Estimated by a model fitted to DFT

Crystal & Symmetry & System & Functional & Remark & Result \\
\hline
θ-Al2O3 & C2/m & Na on Al's site next to Si on Al's site & ML-HSE06 & - & charge-conserving binding energy for Na_Al(0) + Si_Al(+1) → Na_Al–Si_Al(+1) 0.34 eV \\
SiC & F-43m & O_C–V_C pair in the 0 charge state, 3C & surrogate r2SCAN & - & migration enthalpy 3.95 eV \\
diamond (C) & - & substitutional B on the C site adjacent to an interstitial F atom & ML-estimated HSE06 & - & binding energy with pair and constituents neutral 0.28 eV \\
wurtzite GaN & P63mc & complex of a Na_Ga substitution and a scandium atom occupying a gallium site & estimated HSE06 & - & pair binding energy for a Fermi level at mid-gap 0.02 eV \\
HfO2 & Pca21 & Ca at a Hf site paired with a Zr atom occupying a Hf site & ML-predicted HSE06 & shallow levels aren't counted & depth of the +1/0 level below the CBM 5.59 eV \\
silicon & - & Zr atom at an interstitial site, q = +2 & ML-HSE06 & - & migration barrier 1.9 eV \\
α-quartz SiO2 & - & Sn on Si's site next to a vacancy of O & estimated HSE06 & - & binding energy (positive if they attract) (Fermi level at the valence band's top) 1.24 eV \\